A fitted model's guesses (not calculations):

Calculations on La9Zr6O25 (space group Cmme) with ML-r2SCAN+U (remark: without LO-TO splitting) yield a highest zone-center phonon frequency of 699 cm⁻¹.

With ML-r2SCAN, we obtain for Ra2B2O5 (space group P-1) (remark: without LO-TO splitting) a highest zone-center phonon frequency of 1410 cm⁻¹.

With ML-r2SCAN, we obtain for monoclinic ordered LiSn<sub>0.5</sub>Si<sub>0.5</sub>S<sub>2</sub> (space group Cm, monoclinic) (remark: without LO-TO splitting) a highest zone-center phonon frequency of 537 cm⁻¹.

Calculations on CdBr (space group P2/c) with ML-r2SCAN (remark: without LO-TO splitting) yield a highest zone-center phonon frequency of 195 cm⁻¹.

With ML-r2SCAN+rVV10, we obtain for tetragonal cesium hydrogen selenide (space group I4/m, tetragonal) (remark: without LO-TO splitting) a highest zone-center phonon frequency of 2294 cm⁻¹.

With ML-r2SCAN, we obtain for monoclinic Ti<sub>3</sub>W (space group P2/m, monoclinic) (remark: without LO-TO splitting) a highest zone-center phonon frequency of 266 cm⁻¹.

Calculations on CuPtF6 (space group P-1) with ML-r2SCAN (remark: without LO-TO splitting) yield a highest zone-center phonon frequency of 608 cm⁻¹.

With ML-r2SCAN, we obtain for tetragonal ordered Al<sub>2</sub>CTe<sub>0.5</sub>S<sub>0.5</sub> (space group I-4, tetragonal) (remark: without LO-TO splitting) a highest zone-center phonon frequency of 717 cm⁻¹.

Calculations on monoclinic Fe<sub>3</sub>LaO<sub>6</sub> (space group C2/c, monoclinic) with ML-r2SCAN (remark: without LO-TO splitting) yield a highest zone-center phonon frequency of 695 cm⁻¹.

Calculations on monoclinic CuGa<sub>2</sub>B<sub>4</sub>O<sub>10</sub> (space group P2<sub>1</sub>/c, monoclinic) with ML-r2SCAN (remark: without LO-TO splitting) yield a highest zone-center phonon frequency of 1209 cm⁻¹.

With ML-r2SCAN+U, we obtain for orthorhombic Cu<sub>3</sub>V<sub>9</sub>Ti<sub>4</sub>Li<sub>8</sub>O<sub>32</sub> (space group Cmcm, orthorhombic) (remark: without LO-TO splitting) a highest zone-center phonon frequency of 878 cm⁻¹.

With ML-r2SCAN, we obtain for tetragonal Ru<sub>5</sub>Nb<sub>4</sub>Zr (space group P4/mmm, tetragonal) (remark: without LO-TO splitting) a highest zone-center phonon frequency of 234 cm⁻¹.